About these data: all values are estimated by a machine-learned model of the named method and are neither calculated nor measured. Some random noise has been added.

Modelling the V_O-Sb_O associate in beta-Ga₂O₃ (C2/m) with ML-estimated HSE, one finds that the binding energy E_b (positive means attraction) for neutral pair from neutral constituents is about 1.34 eV.
Note on a single silver adatom and tellurium substituting for Se on neighbouring sites in 1L-MoSe$_2$: neutral-pair binding energy with ML-estimated HSE is about 0.77 eV.
Estimated complex binding energy (> 0 is attractive) for neutral pair from neutral constituents for the nickel–phosphorus complex (Ni_i–P_As) in zincblende aluminium arsenide (ML-estimated HSE): about 0.4 eV.
The predicted binding energy (positive if they attract) (between neutral defects) for the Sb-vacancy pair (Sb(P)–V(In)) in indium phosphide, using ML-estimated HSE, is 1.5 eV.
For the complex binding energy (neutral pair from neutral constituents, positive means attraction) for C on N's site next to Re on Ga's site in wurtzite GaN (P63mc), the ML-estimated HSE value is about 1.9 eV.
The ML-estimated HSE number for the E_b for neutral defects (energy cost of separating the pair) of a vacancy of O next to Li on Sc's site in cubic Sc2O3 (Ia-3) is about 6.5 eV.
What does ML-estimated HSE give for the binding energy E_b for neutral pair from neutral constituents (> 0 is attractive) of the H_{N}-Si_{N} complex in wurtzite GaN? 1.50 eV.
At the ML-estimated HSE level, the binding energy for neutral defects (positive means attraction) for the W_Ga–Ta_i center in InGaZnO4 (P2/m, ordered arrangement of the alloy atoms) is -0.3 eV.
Property: binding energy (positive if they attract) (between neutral defects); system: a tantalum–lanthanum defect pair (Ta_i–La_Ga) in beta-Ga2O3; ML-estimated HSE value: 0.38 eV.
The ML-estimated HSE value of the binding energy of the complex (positive means attraction) for neutral defects for a complex of an In vacancy defect and Ti substituting for Ga in InGaZnO₄ (P2/m, #10, ordered alloy phase) is 2.26 eV.
Checked the ML-estimated HSE binding energy (energy released on pairing) for neutral pair from neutral constituents for interstitial Au next to interstitial Mn in 3C-SiC (F-43m) and got 2.2 eV.
At the ML-estimated HSE level, the complex binding energy (positive means attraction) for neutral pair from neutral constituents for the complex formed by substitutional copper on the strontium site and substitutional beryllium on the titanium site in tetragonal SrTiO₃ (I4/mcm) is about 0.18 eV.
The predicted binding energy (positive if they attract) (between neutral defects) for a complex of a Ga substitutional on La and a W interstitial in rhombohedral perovskite lanthanum aluminum oxide, using ML-estimated HSE, is 5.07 eV.
